Estimates, from a fitted model

Columns: ML-estimated band gap E_g [eV]; ML-estimated shear modulus [GPa]; ML-estimated point of fusion [kelvin]; ML-estimated Debye characteristic temperature [kelvin]
Ca2Ge0.6Si0.4 1.12 24 1526 329
GaN0.98O0.02 3.30 120 2366 626
Ba0.46Sr1.54ZnWO6 3.62 58 1869 366
KSmGe0.98Si0.02Se4 2.22 13 1164 180
VZn2BO6 3.02 42 1240 454
Ga0.15In0.85Sb (F-43m) 0.22 23 813 211
YMoN3 1.75 57 1732 421
Cs1.3Tl0.7CdCl4 3.91 10 761 163
Ni(SiP)3 1.14 66 1281 558
Hg0.06Cd0.94Zn4Se4S 2.41 26 1560 254
Sn2OTe 0.45 17 933 181
Bi3BrO3.6S0.4 2.25 21 1065 187
K2NaTlF6 5.29 19 1090 276
Cu2S4SiSr (I-42m) 3.01 29 1318 321
Ag2CS0.75O2.25 2.62 13 836 200
In0.16Sn0.84O2 (P42/mnm) 3.76 90 2018 520
Hg0.85Cd0.15Se 0.55 15 1031 151
Rb0.9Cs0.1I 5.76 5.2 867 109
K4Mn0.2Cd0.8As2S8 2.24 10 875 205
La3CuSiS7 2.63 34 1604 304
Cs2TiCu2S4 2.29 20 1354 242
Mg0.4Co0.6SiN2 2.99 100 1925 736
KZn0.98Mn0.02PSe4 2.42 10 871 175
Nb11(CuO6)5 1.79 49 1557 424
Hg2SmScTe5 0.67 17 1153 157
KScGe2O6 5.17 45 1647 464
K2Cr3As4O20 2.01 21 829 331
KBr0.85I0.15 6.56 7.3 975 161
Na2YbN5O15 3.69 11 609 276
Cu2Sn(AsS3)2 1.40 20 789 252
HoFe0.51Cr0.49O3 1.94 90 2170 477
PrLuSe2.8O0.2 1.68 32 1724 226